Estimates, from a fitted model

Columns: ML-estimated band gap [eV]; ML-estimated bulk modulus [gigapascals]; ML-estimated Debye temperature [K]
Rb₃Sb₁.₈₅Bi₀.₁₅Cl₉ = 2.75, 15, 165
Ag2 Si3 = 0.80, 100, 333
Pd1 S3 Sr1 = 1.32, 49, 254
Al0.87Mn0.13N = 4.98, 190, 807
Bi2Te0.9O0.1Se2 = 0.29, 43, 166
La₃Lu₀.₀₆Ga₀.₉₄CuSe₇ = 1.85, 57, 232
Sr2CuSe3 = 1.51, 48, 230
Te₀.₉₉O₀.₀₁ = 0.36, 19, 151
P3 Yb1 Zn3 = 0.95, 77, 330
Cd₀.₈₇In₀.₁P₀.₁₃S₀.₉ = 2.08, 56, 220
Hg3Bi2(SF4)2 = 3.49, 40, 179
YTi0.2Co0.8O3 [Pnma] = 1.78, 180, 521
Bi2 Cl1 In1 O3 S1 [C2/m, monoclinic] = 2.06, 67, 253
RbAg2I3 [Pnma] = 3.24, 12, 95.6
Ba₂YIn₀.₉₅Ga₀.₀₅Te₅ = 1.31, 32, 174
Li3Nb9(TeO8)4 = 3.37, 80, 393
Rb1 Sb1 Se3 = 1.61, 16, 143
Na₃SiTe₂.₇Se₀.₃ = 2.38, 21, 173
Mg₀.₈₈Cd₀.₁₂Se = 3.63, 58, 298
SmNiSb = 0.17, 90, 301
Ge1 S4 Sn1 Sr1 = 2.40, 33, 238
Pr₀.₈₅Sm₀.₁₅ScO₃ = 5.54, 170, 516
Nb2 Ni3 S8 = 0.84, 36, 297
Y₀.₆Nd₀.₄CoS₃ = 0.69, 80, 339